Predictions of a model fitted to DFT for known or invented materials

Task: estimate the ML-r2SCAN+rVV10 result for 1L-MoSi2N4 in contact with graphite.
Answer: unrelaxed work of separation W_sep 0.3 J/m²

Q: What does ML-r2SCAN+rVV10 give for 1L-PdSe2 in contact with Sc(10-10)?
A: The unrelaxed work of separation W_sep is 6.5 J/m².

Q: What does ML-r2SCAN+rVV10 give for 1L-WSe2 in contact with CoSi2(110)?
A: The unrelaxed work of separation W_sep is 0.5 J/m².

Q: What does ML-r2SCAN+rVV10 give for monolayer WSSe (S side down) on Al(110)?
A: The unrelaxed work of separation W_sep is 0.6 J/m².

Task: estimate the ML-r2SCAN+rVV10 result for monolayer Sb2Te3 on RuAl(110).
Answer: unrelaxed work of separation W_sep 2.4 J/m²

Q: What does ML-r2SCAN+rVV10 give for 1L-MoSi2N4 in contact with Rh(110)?
A: The unrelaxed work of separation W_sep is 0.8 J/m².

Task: estimate the ML-r2SCAN+rVV10 result for monolayer HfS2 on TiSe2.
Answer: unrelaxed work of separation W_sep 0.3 J/m²

Task: estimate the ML-r2SCAN+rVV10 result for 1L-PdSe2 in contact with NiSi2(111).
Answer: unrelaxed work of separation W_sep 1.8 J/m²

Q: What does ML-r2SCAN+rVV10 give for 1L-TiS3 in contact with NbSe2?
A: The unrelaxed work of separation W_sep is 0.3 J/m².

Task: estimate the ML-r2SCAN+rVV10 result for 1L-SnS2 in contact with Fe(110).
Answer: unrelaxed work of separation W_sep 5.8 J/m²

Q: What does ML-r2SCAN+rVV10 give for 1L-ZrNCl in contact with Pb(100)?
A: The unrelaxed work of separation W_sep is 0.3 J/m².

Task: estimate the ML-r2SCAN+rVV10 result for 1L-ZrNCl in contact with V(110).
Answer: unrelaxed work of separation W_sep 1.0 J/m²

Q: What does ML-r2SCAN+rVV10 give for monolayer SnSe on As(0001)?
A: The unrelaxed work of separation W_sep is 0.4 J/m².

Q: What does ML-r2SCAN+rVV10 give for 1L-α-In2Se3 (tetrahedral In down) in contact with Au(110)?
A: The unrelaxed work of separation W_sep is 0.6 J/m².

Task: estimate the ML-r2SCAN+rVV10 result for 1L-MoSSe (S side down) in contact with Au(111).
Answer: unrelaxed work of separation W_sep 0.6 J/m²

Task: estimate the ML-r2SCAN+rVV10 result for 1L-h-BN in contact with PtTe2.
Answer: unrelaxed work of separation W_sep 0.3 J/m²